# ML estimates

[ML-r2SCAN meta-GGA] rhombohedral SiBI7 (R3): m_h* = 3.9 m_e
[ML-r2SCAN meta-GGA] triclinic Ag2AuSiO4 (P-1): m_h* = 2.36 m_e
[ML-r2SCAN meta-GGA] trigonal La6CoGe2S14 (P3): m_h* = 5.5 m_e
[ML-r²SCAN+rVV10] cubic Cs2TlYCl6 (Fm-3m): m_h* = 0.82 m_e
[ML-r²SCAN+rVV10] triclinic C13H7ClF3NO2S (P-1): m_h* = 9.6 m_e
[ML-r²SCAN+U] monoclinic MnUCl6·3H2O (C2/c): m_h* = 22.8 m_e
[ML-r²SCAN+rVV10] monoclinic Be2CdSeS2 (P2): m_h* = 0.85 m_e
[ML-r²SCAN+rVV10] orthorhombic C6H8NNaO5 (Ima2): m_h* = 5.2 m_e
[ML-r²SCAN+rVV10] K5Rb5Hf3Ag10Pb2Se20 (C2): m_h* = 1.02 m_e
[ML-r²SCAN, without spin-orbit coupling, averaged at 300 K, over all directions] Lu4Al3Ga2Cu9O18 (P-1): average hole effective mass = 6.0 m_e
[ML-r²SCAN+U] Pb2FePdO6 (Pm): m_h* = 1.72 m_e
[ML-r²SCAN+rVV10] C7H12Cl3NO4P (P-1): m_h* = 12.4 m_e